1. CrAsO5(10-11) surface [R-3m], from the bulk band edges: ML-r2SCAN+U E_vac − E_VBM 8.39 eV
2. FrCsK7H9 (francium cesium potassium hydride) [I4/mmm], (101) surface, from the bulk band edges: ML-r2SCAN meta-GGA E_vac − E_VBM 3.39 eV
3. Mg2Nb2O7 [Cmc21], (150) surface, from the bulk band edges: ML-HSE06 hybrid DFT E_vac − E_VBM 8.59 eV
4. wolframite InNbO4(010) surface, from the bulk band edges: ML-r2SCAN meta-GGA E_vac − E_VBM 7.25 eV